Estimates for ideal, clean interfaces

face-centered cubic Pd(100) deposited on cubic TmMg(110) by surrogate r2SCAN+rVV10 → work of separation 4.6 J/m²
cubic PtSn2(110) deposited on hexagonal VB2(10-12) by surrogate r2SCAN+rVV10 → work of separation 2.4 J/m²
orthorhombic Pd3Te2(010) deposited on cubic Ge(110) by surrogate r2SCAN+rVV10 (remark: this method failed a lab check: work of separation) → work of separation 1.8 J/m²
Fm-3m Al(110) on Fm-3m Pt(110) by surrogate r2SCAN+rVV10 → work of separation 6.4 J/m²
tetragonal WSi2(101) deposited on hexagonal TaSi2(10-10) by surrogate r2SCAN+rVV10 → work of separation 3.4 J/m²
Im-3m Cr(100) on Im-3 IrAs3(100) by surrogate r2SCAN+rVV10 (remark: this method failed a lab check: work of separation) → work of separation 3.1 J/m²
CrSi2-type NbGe2(10-10) deposited on monoclinic Ni3Sn4(20-1) by surrogate r2SCAN+rVV10 → work of separation 2.4 J/m²
orthorhombic Ca2SnO4(101) deposited on hexagonal TlInS2(0001) by surrogate r2SCAN+rVV10 → work of separation 0.4 J/m²
rhombohedral trifluoride-type AlF3(01−12) covered by Cu3Au(111) by surrogate r2SCAN+rVV10 (remark: this method failed a lab check: a work of adhesion's change between two substrates) → work of separation 0.4 J/m²
Im-3m Ta(110) on P63/mmc Co(0001) by surrogate r2SCAN+rVV10 → work of separation 4.9 J/m²
I4/mmm MoSi2(101) on R-3 BaSnF6(11-20) by surrogate r2SCAN+rVV10 (remark: this method failed a lab check: work of separation) → work of separation 0.5 J/m²
P63/mmc Be(10-11) on Fd-3m Ge(110) by surrogate r2SCAN+rVV10 (remark: this method failed a lab check: work of separation) → work of separation 2 J/m²